Estimated by a model fitted to DFT

P4/mbm YB4(001) on Pbam Ti9Se2(010) by ML-estimated r2SCAN+rVV10 => work of separation per unit area 3.59 J m⁻²
P4/mbm Nb3B2(100)/R-3m LaCuO2(01-12) interface by ML-estimated r2SCAN+rVV10 (remark: this method failed a lab check: work of separation) => work of separation per unit area 2.29 J m⁻²
P4/nmm PbClF(001)/F-43m GaAs(110) interface by ML-estimated r2SCAN+rVV10 => work of separation per unit area 0.23 J m⁻²
R-3m PdCoO2(01-12) on Fm-3m Pd(111) by ML-estimated r2SCAN+rVV10 => work of separation per unit area 2.32 J m⁻²
Pm-3m NiAl(110)/P63/m Nb3S4(10-10) interface by ML-estimated r2SCAN+rVV10 => work of separation per unit area 1.54 J m⁻²
R-3m Y2C(10-14)/I4/mmm TiAl3(112) interface by ML-estimated r2SCAN+rVV10 => work of separation per unit area 2.16 J m⁻²
Fm-3m Th(100) on Fm-3m LiBr(100) by ML-estimated r2SCAN+rVV10 (remark: this method failed a lab check: work of separation) => work of separation per unit area 0.46 J m⁻²
NaTaO3(001) with a Sn(100) overlayer by ML-estimated r2SCAN+rVV10 (remark: this method failed a lab check: a work of adhesion's change between two substrates) => interface separation energy 0.49 J m⁻²
Fd-3m Bi2Ir2O7(111) on P-3m1 Ge2Sb2Te5(0001) by ML-estimated r2SCAN+rVV10 (remark: this method failed a lab check: work of separation) => work of separation per unit area 0.84 J m⁻²
P4mm BaTiO3(100)/P-4m2 CdZnTe2(001) [zincblende (100)] interface by ML-estimated r2SCAN+rVV10 => work of separation per unit area 0.67 J m⁻²
MgF2(101) with a Sn(100) overlayer by ML-estimated r2SCAN+rVV10 (remark: this method failed a lab check: a work of adhesion's change between two substrates) => interface separation energy 0.3 J m⁻²
Fm-3m YH2(111)/Pa-3 PdSb2(110) interface by ML-estimated r2SCAN+rVV10 => work of separation per unit area 1.64 J m⁻²
C2/m CoGe(001) on Pbam Y4C5(100) by ML-estimated r2SCAN+rVV10 => work of separation per unit area 2.63 J m⁻²
Fm-3m Rh2P(110)/I4/mmm TiAl3(001) interface by ML-estimated r2SCAN+rVV10 => work of separation per unit area 3.85 J m⁻²
Rh(111) on Mo2N(100) (anti-anatase structure) by ML-estimated r2SCAN+rVV10 (remark: this method has passed no lab check, and failed one on pairs that react) => interface separation energy 4.19 J m⁻²
P4/mbm Hf3Ge2(100)/Fm-3m Al(100) interface by ML-estimated r2SCAN+rVV10 => work of separation per unit area 2.87 J m⁻²
Fm-3m LuS(100)/P-6m2 GaSe(0001) interface by ML-estimated r2SCAN+rVV10 (remark: this method failed a lab check: work of separation) => work of separation per unit area 0.51 J m⁻²
P41212 TeO2(101) on Fm-3m PbTe(100) by ML-estimated r2SCAN+rVV10 => work of separation per unit area 0.52 J m⁻²
Fm-3m NiSi2(111)/P4/nmm Bi2OS2(001) interface by ML-estimated r2SCAN+rVV10 (remark: this method failed a lab check: work of separation) => work of separation per unit area 0.52 J m⁻²
Fm-3m ThGe(100)/P63/mmc Ti(10-10) interface by ML-estimated r2SCAN+rVV10 => work of separation per unit area 2.86 J m⁻²
I4/mmm MoSi2(001)/Fm-3m Na2S(111) interface by ML-estimated r2SCAN+rVV10 (remark: this method failed a lab check: work of separation) => work of separation per unit area 0.46 J m⁻²
Y2Si2O7(111) with a CoAl(110) overlayer by ML-estimated r2SCAN+rVV10 (remark: this method failed a lab check: a work of adhesion's change between two substrates) => interface separation energy 0.99 J m⁻²
Fm-3m Ag(111)/Pna21 CdP2(110) interface by ML-estimated r2SCAN+rVV10 (remark: this method failed a lab check: work of separation) => work of separation per unit area 1.1 J m⁻²
Cmcm CaAg(010)/I41/amd CaCrO4(100) interface by ML-estimated r2SCAN+rVV10 (remark: this method failed a lab check: work of separation) => work of separation per unit area 1.81 J m⁻²